Machine-learning estimates, not calculations

4H-SiC, Mg on C's site next to Sb on Si's site by estimated HSE06 (remark: shallow levels aren't counted) -> +2/+1 thermodynamic level (from VBM) 0.5 eV
wurtzite GaN, substitutional Fe on the Ga site and the Mn_Ga substitutional defect on neighbouring sites by estimated HSE06 -> energy released by the reaction Fe_Ga(0) + Mn_Ga(+1) → Fe_Ga–Mn_Ga(+1) 0.28 eV
m-HfO2, I_O-W_Hf pair by ML-estimated HSE06 (remark: shallow levels aren't counted) -> transition level above valence band (-3/-4) 5.55 eV
alpha-quartz SiO2 (P3221), C on O's site next to interstitial O by estimated HSE06 -> neutral complex dissociation energy 4.55 eV
A-type La2O3, nearest-neighbor pair of an O_i interstitial and In replacing a La atom by surrogate HSE06 (remark: shallow levels aren't counted) -> E_C − ε(-2/-4) 0.45 eV
c-In2O3, Fe on In's site next to interstitial Cu by ML-predicted HSE06 -> binding energy for Fe_In(+1) + Cu_i(+2) → Fe_In–Cu_i(+3) 0.14 eV
C (Fd-3m), 1NN complex of Se on the C sublattice with substitutional O on the C site by ML-estimated HSE06 (remark: shallow levels aren't counted) -> transition level above valence band (-1/-2) 5.18 eV
2H-MoS2, complex of a Ta_Mo substitution and Ti replacing a Mo atom by ML-estimated HSE06 (remark: shallow levels aren't counted) -> E(-1/-2) − E_VBM 0.61 eV
c-Si, substitutional gallium on the silicon sublattice beside silver replacing a silicon atom by surrogate HSE06 -> binding energy (positive if they attract) (between neutral defects) 1.33 eV
AlN, Te interstitial in charge state 0, wurtzite by ML-predicted r2SCAN -> hopping barrier for long-range diffusion 1.41 eV
bixbyite Y2O3, Cd_Y-H_i pair by estimated HSE06 (remark: shallow levels aren't counted) -> 0/-2 thermodynamic level below the CBM 1.75 eV
alpha-quartz GeO2, substitutional Zn on the Ge site paired with the Mg-on-Ge substitution at nearest-neighbour distance by ML-predicted HSE06 (remark: shallow levels aren't counted) -> thermodynamic -2/-3 level above the valence band 4.27 eV